At the ML-r2SCAN level, MgAg6Ge (space group P-6m2) shows a shear modulus of 23 GPa.

At the ML-r2SCAN+U level, Mg<sub>14</sub>Mn<sub>6</sub>As<sub>3</sub>O<sub>29</sub> (space group P-1) shows a shear modulus of 84 GPa.